Calculated results with some random noise added

Formula & Space group & System & Method & Remark & Result \\
\hline
AlN & - & complex formed by a Li-for-Al substitution and a Li-for-Al substitution & approximate HSE06 hybrid DFT & Li_Al–Li_Al can rearrange into a lower defect & complex binding energy (positive means attraction) for Li_Al^{-1} + Li_Al^{-1} -> (Li_Al–Li_Al)^{-2} -0.23 eV \\
Al2O3 & No. 167 & diffusion of interstitial In, corundum, charge state +1 & approximate r2SCAN meta-GGA & - & migration energy (Em) parallel to [0 0 1] 1.6 eV \\
4H-SiC & - & complex formed by a B-for-Si substitution and a B-for-C substitution & approximate HSE06 hybrid DFT & - & complex binding energy (positive means attraction) for B_C^{-1} + B_Si^{-1} -> (B_C–B_Si)^{-2} -0.66 eV \\
LaAlO3 & No. 167 & diffusion of interstitial Ag, rhombohedral, charge state +1 & approximate HSE06 hybrid DFT & - & three-dimensional migration energy 1.36 eV \\
monoclinic ZrO2 & No. 14 & complex formed by a La-for-Zr substitution and a La-for-Zr substitution & approximate HSE06 hybrid DFT & the host may rearrange around La_Zr–La_Zr(+2); the host may rearrange around La_Zr–La_Zr(0) & (+2/0) transition level above the valence band 0.19 eV \\
ZnO & - & diffusion of the S_O-Va_O complex, charge state +2 & approximate HSE06 hybrid DFT & - & E_mig within the (0 0 1) plane 1.61 eV \\
ordered Hf0.5Zr0.5O2 & No. 7 & complex formed by a Ti-for-Hf substitution and a C-for-O substitution, alloy with ordered site occupancy & approximate HSE06 hybrid DFT & the host may rearrange around C_O–Ti_Hf(+6); C_O–Ti_Hf(+6) may not be converged; the host may rearrange around C_O(+6); C_O(+6) may not be converged; the host may rearrange around Ti_Hf(+2) & complex binding energy (positive means attraction) for Fermi level at the host's own trapped hole's level 0.5 eV \\
bixbyite In2O3 & No. 206 & complex formed by F at an interstitial site and a Ge-for-In substitution & approximate HSE06 hybrid DFT & Ge_In–F_i can rearrange into a lower defect; F_i can rearrange into a lower defect & complex binding energy (positive means attraction) for Ge_In^{+1} + F_i^{-1} -> (Ge_In–F_i)^{0} 0.35 eV \\
ferroelectric orthorhombic HfO2 & - & complex formed by an O interstitial and a F-for-O substitution & approximate HSE06 hybrid DFT & the host may rearrange around F_O–O_i(+1) & complex binding energy (positive means attraction) for F_O^{+1} + O_i^{0} -> (F_O–O_i)^{+1} 0.01 eV \\
GaN & - & complex formed by a Ge-for-Ga substitution and a Ca-for-Ga substitution & approximate HSE06 hybrid DFT & - & complex binding energy (positive means attraction) for Ca_Ga^{0} + Ge_Ga^{+1} -> (Ca_Ga–Ge_Ga)^{+1} 0.46 eV \\
beta-Si3N4 & No. 176 & complex formed by a vacant N site and a Ti-for-Si substitution & approximate HSE06 hybrid DFT & - & complex binding energy (positive means attraction) for Ti_Si^{0} + Va_N^{+3} -> (Ti_Si–Va_N)^{+3} 0.6 eV \\
α-quartz SiO2 & - & complex formed by an O interstitial and a Zr-for-Si substitution & approximate HSE06 hybrid DFT & - & (+1/0) donor level above the valence band 1.72 eV \\